# Approximate values from a learned model for known or invented materials (not first-principles results)

monolayer ZrS2 on NiAl(110) | ML-r2SCAN+rVV10 with HSE06 band edges (remark: this method failed a lab check) | electron barrier 0.39 eV